# Predictions of a model fitted to DFT (not calculations)

ZrThSe4 [P2/m, monoclinic] | ML-r2SCAN+rVV10 | modulus of rigidity (G): 17.3 GPa
Zr0.49Ti0.44Nb0.07O2.035 glass | ML-r2SCAN+rVV10 (remark: a learned potential made the glass) | formation energy per atom (E_form): -3.45 eV/atom
In0.46Sn0.22Zn0.22Y0.1O1.5 glass | ML-r2SCAN+rVV10 (remark: a learned potential made the glass) | formation energy per atom (E_form): -1.94 eV/atom
Ir7N2 [P-3m1], Ir and N on each other's sites, charge: 0 | ML-r2SCAN+rVV10 | energy required to interchange two atoms on nearby lattice sites: 2.39 eV
amorphous Ga28Te26S46 | ML-r2SCAN (remark: a learned potential made the glass) | static k value: 15.8
Pnnm NiSb2(110) on Pnnm Ti2Se(010) | ML-r2SCAN+rVV10 (remark: this method failed a lab check) | ideal work of separation (W_sep): 2.25 J/m2
Pb7H14ClI10O6Pr [P-1, triclinic] | ML-r2SCAN+rVV10 | hole effective mass mh*: 1.58 m0
Cs2WS4 [Pnma, orthorhombic] | ML-HSE06 | high-frequency dielectric constant ε∞: 3.79
Lu11Tb5O24 [C2, monoclinic] | ML-HSE06 | high-frequency dielectric constant ε∞: 3.61
TlGaF4 [P2_1/c, monoclinic] | ML-HSE06 | high-frequency dielectric constant ε∞: 2.69
ZnMoO4 [I4_1/a, tetragonal], Mo-on-Zn antisite (MoZn) | ML-HSE06 (remark: further charges may be stable) | (0/-) thermodynamic transition level above the valence band edge: 3.97 eV
Y2Ge2Se2S5 [P-4] | ML-r2SCAN | hole effective mass mh*: 1.36 m0